These calculated values have been blurred a little, so none is exact

| crystal | symmetry | case | functional | remark | result |
|---|---|---|---|---|---|
| HfZrO4 | Pc | H_i defect directly beside one La atom in place of a host Zr atom, an ordered alloy | approximate HSE06 | - | 0/-2 level, VBM-referenced 3.84 eV |
| m-HfO2 | - | Sc substituting for Hf and the Sc_Hf substitutional defect side by side | approximate HSE06 | the host may rearrange around Sc_Hf–Sc_Hf(+2); the host may rearrange around Sc_Hf–Sc_Hf(+1) | energy of the +2/+1 transition below the conduction band bottom 5.55 eV |
| SiC | - | mobile interstitial Fe [0], 3C, unpaired electrons: 2 | approximate r2SCAN | - | migration barrier (in all three dimensions) 2.53 eV |